Properties predicted by machine learning.

When the Li3YAg6 (001) surface (space group #11) is calculated with ML-DFT-r2SCAN, the surface energy is 0.83 J/m². When cubic AlP(110)/rhombohedral RbDyO2(10-14) is calculated with ML-r2SCAN+rVV10 (remark: this method failed a lab check), the work of separation is 0.99 J/m². We ran ML-r2SCAN+rVV10 on the (010) surface of Cs4Tl3CoTe8 (space group Cc) and found that its surface energy is 0.24 J/m². When trigonal Se(10-10) with a cubic AuZn(100) overlayer is calculated with ML-r2SCAN+rVV10 with HSE06 band edges (remark: this method failed a lab check), the electron barrier is 0.92 eV. When Er2Pt on Si(001), with segregated Pd is calculated with ML-r2SCAN with HSE06 band edges (remark: this method failed a lab check; 4f levels left out), the electron barrier is 0.26 eV. We ran ML-r2SCAN+rVV10 with HSE06 band edges on rhombohedral InGaZnO4(11-20) with an orthorhombic Cr3C2(100) overlayer (remark: this method failed a lab check) and found that its electron barrier is -0.07 eV. When RbNa2GaO4 (space group #121) is calculated with ML-r2SCAN+U, with HSE06's ε∞, the static dielectric constant is 7.2. We ran ML-PBEsol+U on NaBa7Fe2Ti3Ta3O24 (space group #160) and found that its static dielectric constant is 95.